ML estimates.

[ML-r²SCAN+U] orthorhombic Al2AsBO6 in Pnma: estimated band gap = 4.71 eV
[ML-r²SCAN+rVV10] Ti2AsTe6 in P21/m: estimated band gap = 0.00 eV
[ML-r²SCAN] monoclinic BaBi5InRh2 in C2/m: estimated band gap = 0.00 eV
[ML-r²SCAN+rVV10] PdPt2Te6 in P-31m: estimated band gap = 0.00 eV